Surrogate-model predictions

Q: What does estimated r2SCAN+rVV10 give for hexagonal GaN(10-10) on top of MgGeAs2(100)?
A: The work of separation (WoS) is 1.5 J/m^2.

Task: estimate the estimated r2SCAN+rVV10 result for CoGe(001) on top of BiOF(001) (remark: this method failed a lab check: work of separation).
Answer: work of separation (WoS) 1 J/m^2

Q: What does estimated r2SCAN+rVV10 give for GaAs(100) on top of Cu2CdSnS4(001)?
A: The work of separation (WoS) is 0.88 J/m^2.

Q: What does estimated r2SCAN+rVV10 give for HfO2(001) (Pbca) on top of Y2Ge2O7(001)?
A: The work of separation (WoS) is 2.37 J/m^2.

Q: What does estimated r2SCAN+rVV10 give for I41md NbAs(001) on Pmc21 AlInN2(110) [wurtzite (10-10)] (remark: this method failed a lab check: work of separation)?
A: The work of separation (WoS) is 2.96 J/m^2.

Task: estimate the estimated r2SCAN+rVV10 result for Ni2In3(01-11) on top of LiO(10-12) (remark: this method failed a lab check: work of separation).
Answer: work of separation (WoS) 1.36 J/m^2

Q: What does estimated r2SCAN+rVV10 give for BaPd(010) on top of MnAl(001)?
A: The work of separation (WoS) is 1.7 J/m^2.

Task: estimate the estimated r2SCAN+rVV10 result for Ba3V2O8(0001) on top of KAlF4(001).
Answer: work of separation (WoS) 0.56 J/m^2

Task: estimate the estimated r2SCAN+rVV10 result for Pm-3m HoTl(111) on P4/mmm CoPt(001).
Answer: work of separation (WoS) 3.71 J/m^2

Task: estimate the estimated r2SCAN+rVV10 result for TiAl(110) on top of Cd(0001).
Answer: work of separation (WoS) 1.79 J/m^2

Q: What does estimated r2SCAN+rVV10 give for ZrTe(11-20) on top of MgAl2Se4(0001) (remark: this method failed a lab check: work of separation)?
A: The work of separation (WoS) is 0.34 J/m^2.

Q: What does estimated r2SCAN+rVV10 give for TiO2(101) (I41/amd) on top of ferroelectric orthorhombic HfO2(210)?
A: The work of separation (WoS) is 1.52 J/m^2.

Q: What does estimated r2SCAN+rVV10 give for ZrTe(11-20) on top of YGe3(010)?
A: The work of separation (WoS) is 1.8 J/m^2.

Task: estimate the estimated r2SCAN+rVV10 result for TmAu(110) on top of SrHg(110).
Answer: work of separation (WoS) 1.58 J/m^2

Task: estimate the estimated r2SCAN+rVV10 result for RuAl(110) on LiNbO3(11−20) (lithium niobate structure) (remark: this method failed a lab check: a work of adhesion's change between two substrates).
Answer: interfacial cleavage energy 1.54 J/m^2

Q: What does estimated r2SCAN+rVV10 give for P4/nmm Bi2OS2(001) on I41/amd In2S3(001)?
A: The work of separation (WoS) is 0.59 J/m^2.

Q: What does estimated r2SCAN+rVV10 give for CuZn(110) on Al-ended V2AlC(0001) (211 MAX structure) (remark: this method has passed no lab check, and failed one on pairs that react)?
A: The interfacial cleavage energy is 2.89 J/m^2.

Task: estimate the estimated r2SCAN+rVV10 result for β-W(100) on top of Si(110) (remark: this method failed a lab check: work of separation).
Answer: work of separation (WoS) 4.31 J/m^2

Q: What does estimated r2SCAN+rVV10 give for Li(110) on MoO2(100) (tugarinovite structure) (remark: this method has passed no lab check, and failed one on pairs that react)?
A: The interfacial cleavage energy is 2.39 J/m^2.

Task: estimate the estimated r2SCAN+rVV10 result for CdP2(010) on top of BaBr2(100).
Answer: work of separation (WoS) 0.65 J/m^2

Task: estimate the estimated r2SCAN+rVV10 result for Pmmm KAuO2(001) on R-3m Sr2NI(0001).
Answer: work of separation (WoS) 0.22 J/m^2

Q: What does estimated r2SCAN+rVV10 give for SrAgP(10-10) on top of NbBO4(110)?
A: The work of separation (WoS) is 0.48 J/m^2.

Q: What does estimated r2SCAN+rVV10 give for Pd(110) on top of Cu3Sn(100)?
A: The work of separation (WoS) is 3.26 J/m^2.

Q: What does estimated r2SCAN+rVV10 give for NdB6(111) on top of Th3N4(0001) (remark: this method failed a lab check: work of separation)?
A: The work of separation (WoS) is 1.46 J/m^2.